Estimates, from a fitted model

# ML-estimated formation enthalpy per atom [eV/at.]; ML-estimated mean atomic volume [Å³]
UPt5 -0.51 17.29
U0.43La0.57 0.03 31.3
Y2.93Th0.07Fe5O12 -2.6 11.89
F3OPa -4.0 14.12
ThNb3 -0.01 21.4
MgTh -0.06 28.8
U0.9Ti2.1O6 -3.4 12.18
NpSr13 0.02 53.0
PoBr2 -0.45 34.0
hexagonal Co2Th5 (space group P63/mmc, no. 194) -0.21 26.1
hexagonal ThPd2.76Ni0.24 (space group P63/mmc, no. 194) -0.9 18.06
NpLi4Br5 -1.7 23.2
Pd2WULa8O20 -3.2 15.31
Hg2Pu -0.42 23.5
Th2Se -1.1 28.1
Pu2B3 -0.51 12.76
PaSiBr7 -1.3 34.1
Th0.8Nb0.2Ni5 -0.32 13.56
PaAg2F4 -2.6 15.26
PuNaCs2I6 -1.6 46.1
Co2Al3U -0.44 15.48
Th2Ga0.3Al0.7H3.9 -0.54 14.04
PuSrO3 -3.4 15.48
UGe4 -0.30 19.06
CuPoSO6 -1.3 13.01
Th3Mg -0.07 30.8
Al2U -0.31 19.94
TlAmO3 -2.2 14.52